Provenance: each value below was estimated by a machine-learned model emulating the named method, and none was calculated or measured. Some random noise has been added.

If you need the segregation energy (energy change on moving the dopant from inside the semiconductor to its most stable interface site) for the YGe/Si(100) interface with S substituting for Si (remark: an idealized interface), ML-predicted r²SCAN gives -3.24 eV.
Next is the (Ag_i–As_O) defect complex in corundum (Al2O3), where ML-predicted HSE puts the Eb (energy released on pairing) for neutral pair from neutral constituents at 5.3 eV.
With the ML-predicted HSE functional, the binding energy of the complex (positive means attraction) for neutral pair from neutral constituents for Br on Si's site next to Pt on Si's site in diamond cubic Si (Fd-3m) works out to 2.1 eV.
For a vacancy whose nearest neighbours include two In in α-Ge after capturing a single Zr interstitial (remark: all defects neutral), ML-predicted HSE gives the incremental interstitial binding energy as 2.13 eV.
ML-predicted HSE | a complex of a substitutional chromium atom and the zirconium interstitial (Cr_Si–Zr_i) in diamond cubic Si | binding energy (neutral defects, energy cost of separating the pair) | 2.33 eV
For a system consisting of the complex formed when a single B interstitial joins a vacancy with four Al on neighbouring lattice sites in diamond cubic Si (Fd-3m), the ML-predicted HSE interstitial trapping energy (energy before capture minus energy after, neutral charge states throughout) is 3.5 eV.
When an interstitial Zn atom in the interfacial region of CaSi (CrB type)/Ge(110) (remark: an idealized interface) is treated with ML-predicted r²SCAN, the segregation energy per atom (most stable interface position minus a position inside the semiconductor) is -1.1 eV.
Within the ML-predicted r2SCAN+rVV10 approximation, the relaxed work of separation for a film of Ru(0001) on rock salt-type TaN(001) with a sheet density of 4.2e14 H atoms per cm² at the interface (remark: this method has passed no lab check, and failed one on pairs that react) takes the value 3.4 J/m2.
The ML-predicted HSE value of the incremental interstitial binding energy for the defect in diamond-cubic Ge made by adding a single Li interstitial to a vacancy decorated with one B on adjacent substitutional sites (remark: all defects neutral) is about 2.40 eV.
The segregation energy (final minus initial energy as the dopant leaves the semiconductor interior for the best interface site) obtained with ML-predicted r²SCAN for a substitutional Ge atom at the interface between Ti (hcp) and Si(110) (remark: an idealized interface) is -0.03 eV.
With ML-predicted r²SCAN, the energy of segregation (dopant at the optimal interface site minus dopant in the semiconductor) for a substitutional Ga atom where YZn3 meets Si(110) (remark: an idealized interface) is -0.4 eV.
With ML-predicted HSE, the trapping energy (energy released when the neutral cluster binds one more neutral interstitial) for Mo at an interstitial site attached to a monovacancy with three Zn substituted in its first shell in diamond-cubic Ge is 1.9 eV.
ML-predicted r²SCAN puts the separation energy per unit area (after relaxation, impurity kept on the side that minimizes the energy) for Ir(111) bonded to KCl(001) with N at 8.2 atoms per nm² in between (remark: not checked against measurements) at 0.1 J/m2.
The ML-predicted HSE data give the pair binding energy (energy released on pairing) for neutral pair from neutral constituents for H on O's site next to interstitial Zr in rutile GeO2 (P42/mnm) as 1.8 eV.
In this work, the Eb (energy cost of separating the pair) for neutral defects for Mn on Ge's site next to interstitial Al in diamond-cubic Ge (Fd-3m) at the ML-predicted HSE level is 2.0 eV.
What does ML-predicted HSE give for the E_bind for neutral pair from neutral constituents (> 0 is attractive) of a Te–Se defect pair (Te(O)–Se(O)) in zinc oxide ZnO? about -0.7 eV.
Evaluating the relaxed work of separation (impurity left on the energetically preferred surface) for the Pd(001)/TaN-terminated tungsten carbide-type TaN(10-11) interface with a sheet density of 2.2e14 S atoms per cm² (remark: this method has passed no lab check, and failed one on pairs that react) with ML-predicted r2SCAN+rVV10 gives about 2.5 J/m2.
